Estimates, from a fitted model

# ML-estimated shear modulus G [gigapascals]; ML-estimated bulk modulus [GPa]; ML-estimated volume per atom [Å³]
Ta0.3825Nb0.3825B2 = 222, 264, 8.97
Bi6CoNa4 = 11.1, 29.2, 28.7
As3DyMgZn2 = 38.1, 60, 21.6
SiTaZr = 96, 160, 17.65
Y2Zr2O7 (yttrium zirconate) = 92, 167, 13.08
Na0.9Ca0.032Al0.968Mg0.1Si2O6 = 84, 137, 10.10
orthorhombic F3Li (space group #36) = 14.1, 20.0, 10.92
CuF6Ni2 = 39.9, 98, 11.07
CoNb3Ta3 = 67, 202, 17.14
Ge0.93Sn0.07 = 45.3, 71, 23.4
cubic Cd2Si (space group #225) = 32.8, 63, 21.9
Ca3Bi2 (calcium bismuthide) = 20.0, 38.3, 32.7
GeNiO3 = 95, 203, 9.82
B2OS2 = 10.9, 14.4, 19.10
BMoPd = 109, 264, 11.75
FeIn3 = 47.4, 72, 21.3
S4SnZn2 = 22.6, 43.7, 22.3
O7Sc2Sn2 = 102, 206, 11.59
CDyFe = 61, 140, 14.89
GaKO8Si3 = 31.3, 56, 14.16
cubic Sr0.92Pd4Sb8.4Sn3.6 (space group #204) = 31.4, 76, 24.5
AgCe5Pt2 = 17.7, 52, 27.5
B2HgO4 = 38.8, 110, 10.68
Fe3Ga2O12Si3 = 82, 175, 9.87
CdTiCo2Sb2 = 50, 108, 18.45
PdN2 (space group P6222) = 66, 110, 10.58
trigonal F5Fe12 (space group #162) = 42.2, 117, 11.71
I2K4O = 8.7, 16.3, 34.1
Mn0.0495Fe0.9405O = 53, 156, 10.19
BrCaN5S5 = 8.8, 18.5, 20.0
Si3SnS4 = 19.9, 35.2, 21.9
B2Ir = 116, 311, 9.13